Values estimated by a neural network for possibly hypothetical materials (not simulated directly):

When MgTa deposited on Al₂O₃, interfacial oxygen 4.5 nm⁻² is calculated with ML-r²SCAN (remark: a learned potential made the glass; this method failed a lab check), the effective work function is 3.39 eV.
We ran ML-r²SCAN on crystalline Ti3Ir on amorphous ZrO2 (remark: a learned potential made the glass; this method failed a lab check) and found that its effective work function is 3.65 eV.
When Hf₃Zr deposited on Al₂O₃ is calculated with ML-r²SCAN (remark: a learned potential made the glass; this method failed a lab check), the effective work function is 3.67 eV.
We ran ML-r²SCAN on PtCa deposited on ZrO₂ (remark: a learned potential made the glass; this method failed a lab check) and found that its effective work function is 3.60 eV.
We ran ML-r²SCAN on W3Cd on amorphous Al2O3 with 2 O/nm² between them (remark: a learned potential made the glass; this method failed a lab check) and found that its effective work function is 4.31 eV.
When Lu₃Cr deposited on HfO₂ is calculated with ML-r²SCAN (remark: a learned potential made the glass; this method failed a lab check), the effective work function is 3.31 eV.
When PbTa on amorphous ZrO2 is calculated with ML-r²SCAN (remark: a learned potential made the glass; this method failed a lab check), the effective work function is 4.22 eV.
We ran ML-r²SCAN on V₃Nb deposited on Al₂O₃ (remark: a learned potential made the glass; this method failed a lab check) and found that its effective work function is 3.83 eV.
When Fe₃Sc deposited on HfSiO₄ is calculated with ML-r²SCAN (remark: a learned potential made the glass; this method failed a lab check), the effective work function is 3.87 eV.
We ran ML-r²SCAN on La₃Ba deposited on HfSiO₄ (remark: a learned potential made the glass; this method failed a lab check) and found that its effective work function is 3.62 eV.
When SnTa deposited on HfO₂, interfacial oxygen 7 nm⁻² is calculated with ML-r²SCAN (remark: a learned potential made the glass; this method failed a lab check), the effective work function is 4.44 eV.
When Zn₃Mo deposited on Al₂O₃ is calculated with ML-r²SCAN (remark: a learned potential made the glass; this method failed a lab check), the effective work function is 3.88 eV.